Note: every value here is a machine-learned estimate of the named method's result; none was calculated or measured. Some random noise has been added.

Estimated segregation energy (dopant energy at the best interface site minus that inside the semiconductor) for N on a host lattice site in the interfacial region of La/Ge(100) (remark: an idealized interface) (ML-DFT-r2SCAN): -5.1 eV.
Based on ML-DFT-r2SCAN, the segregation energy (negative when the best interface site is more stable than a site inside the semiconductor) for the N_i defect at the interface of Ge(111) with an overlayer of Sc (remark: an idealized interface) is estimated at about -4.9 eV.
With ML-DFT-r2SCAN, the interface segregation energy (referenced to the dopant inside the semiconductor, negative if the best interface site attracts it) for Bi at a site normally held by Si at the plane of contact between a-Ta0.9Nb0.1O2.5 and Si(100) (remark: an idealized interface; a learned potential made the glass) is -0.5 eV.
Within ML-DFT-r2SCAN, the segregation energy (dopant energy at the best interface site minus that inside the semiconductor) for N substituting for Ge at the interface between Lu3Si5 and Ge(110) (remark: an idealized interface) comes to -2.98 eV.
Next is substitutional Mg on the Si site at the interface between a-Y2Zr2O7 and Si3Ge(001) (remark: an idealized interface; a learned potential made the glass), where ML-DFT-r2SCAN puts the segregation energy (final minus initial energy as the dopant leaves the semiconductor interior for the best interface site) at -2.0 eV.
ML-DFT-r2SCAN | the S_i defect at the interface that Ge(100) forms with Au (remark: an idealized interface) | segregation energy (energy change on moving the dopant from inside the semiconductor to its most stable interface site) | about -1.2 eV
Q: What is the ML-DFT-r2SCAN interfacial segregation energy for substitutional S on the Si site at the interface that Si(100) forms with ScRu (relaxed from COD 1523180) (remark: an idealized interface)? A: about -2.35 eV.
At the ML-DFT-r2SCAN level, the segregation energy (dopant energy at the best interface site minus that inside the semiconductor) for an interface between Sb and SiGe(110) containing S at an interstitial site (remark: an idealized interface) is -3.6 eV.
The table lists the ML-DFT-r2SCAN interface segregation energy for an interstitial Ag atom at the junction of Nb2Se and Si(100) (remark: an idealized interface) as about -1.7 eV.
Within the ML-DFT-r2SCAN approximation, the dopant segregation energy for Sn (white tin) on Si(100) with S substituting for Si at the interface (remark: an idealized interface) takes the value -2.3 eV.
Note on the VGe2/SiGe(100) interface with the Se-on-Si substitution (remark: an idealized interface): interfacial segregation energy with ML-DFT-r2SCAN is -2.02 eV.
Estimated dopant segregation energy (positive if the dopant prefers the semiconductor interior to every interface site) for substitutional Al sitting between the Pt3Si film and the SiGe(110) surface (remark: an idealized interface) (ML-DFT-r2SCAN): -1.03 eV.
Going by ML-DFT-r2SCAN, the best-site segregation energy (interface minus semiconductor interior) for interstitial Ni at the plane of contact between NbS (relaxed from COD 1539266) and Si(100) (remark: an idealized interface) should be -1.1 eV.
Based on ML-DFT-r2SCAN, the bulk-to-interface segregation energy for a single Cu interstitial at the Si(100) face beneath a layer of a-Nb2O5 (remark: an idealized interface; a learned potential made the glass) is estimated at -1.0 eV.
ML-DFT-r2SCAN puts the solute segregation energy (energy with the dopant at its preferred interface site less that with it in the semiconductor) for Ga substituting for Ge at the junction of Ni3Ge (Cu3Au type) and Ge(100) (remark: an idealized interface) at about -0.7 eV.
If ML-DFT-r2SCAN is used for Se on a host lattice site at the buried interface of SrGe-covered Si(110) (remark: an idealized interface), the resulting interface segregation energy (referenced to the dopant inside the semiconductor, negative if the best interface site attracts it) is about -3.6 eV.
